Approximate values from a learned model for materials that may not exist.

formula; theory; result
Immm RbO(011) on P21/c Ba3P14(010); ML-r²SCAN+rVV10 with HSE06 band edges; ΔEc (RbO relative to Ba3P14) 2.03 eV
rhombohedral Al2O3 (0001) with a Se (10-10) overlayer; ML-r²SCAN+rVV10 with HSE06 band edges; ΔEc (Se relative to Al2O3) -4.91 eV
PbSe (100) with a MgIn2S4 (100) overlayer; ML-r²SCAN+rVV10 with HSE06 band edges; ΔEc (MgIn2S4 relative to PbSe) 0.19 eV
SiGe (110) with a Li2S (110) overlayer, coincidence cell 2; ML-r²SCAN+rVV10 with HSE06 band edges; ΔEc (Li2S relative to SiGe) 0.40 eV